Estimates, from a fitted model

For each compound: ML-estimated fundamental band gap [electron-volts]; ML-estimated melting temperature T_m [K]; ML-estimated elastic modulus [gigapascals]; ML-estimated Debye characteristic temperature [K]; ML-estimated formation enthalpy [eV/atom]
Br6SeSn4 (Imm2) = 2.46, 598, 24, 140, -0.76
Er0.04RbS2Sm0.96 = 3.60, 1840, 67, 260, -2.12
Zn0.95Al0.05C6 = 1.65, 1731, 230, 610, 0.17
As2Ni2O8Sr = 3.68, 1551, 110, 400, -1.82
AgNbNiO4 = 2.56, 1463, 110, 340, -1.86
BaO4PRb = 7.12, 1531, 63, 310, -3.00
Al0.5In1.5Se3 = 2.11, 1189, 42, 200, -0.78
Er2CaTe4 (Pnma) = 1.45, 1676, 53, 190, -1.62
Ba3AlS7 = 2.90, 1401, 46, 230, -1.74
KO6S2Y = 5.78, 1006, 45, 320, -2.28
Cu1.435Ag0.615Mn0.98Sn0.99Se4 = 1.16, 1015, 49, 200, -0.44
Ba2MgS3 = 3.62, 1736, 65, 270, -2.17
Br2NiO6 = 3.88, 678, 52, 290, -0.25
BeY2Se4 = 2.18, 1650, 68, 250, -1.78
Ga2GeS3 = 2.31, 1152, 55, 270, -0.79
MgAl4Se0.28S6.72 = 3.96, 1432, 90, 410, -1.42
Cu7GeSe5Ti = 0.86, 1152, 78, 250, -0.36
CdS3 = 2.30, 876, 45, 230, -0.39
Ag9Cu4S12Sb4 = 1.65, 796, 24, 150, -0.23
Fe2MnO6Sn = 1.52, 1614, 190, 510, -1.82
Cs0.89K0.11GaS2 = 3.77, 1161, 29, 190, -1.29
In2S2.88Te0.12 = 2.02, 1209, 54, 230, -0.71
B2Br2Er2O5 = 5.84, 1451, 75, 290, -3.05
Ba2TaCoO6 = 2.09, 2284, 230, 440, -2.87